Rough figures, taken from calculations and perturbed at random

monoclinic HfO2, nearest-neighbour pair of the S-on-O substitution and an extra Li atom between lattice sites by approximate HSE06 (remark: some electrons of S_O–Li_i(0) may be the host's own; a level of S_O–Li_i may be missing) => thermodynamic charge transition level (+1/0) from the valence band 5.26 eV
crystalline InGaZnO4, with Ga and Zn ordered in rows, Ga vacancy by approximate HSE06 (remark: the host may rearrange around v_Ga(0); v_Ga can rearrange into a lower defect) => charge transition level (0/-3) below the conduction band minimum 1.57 eV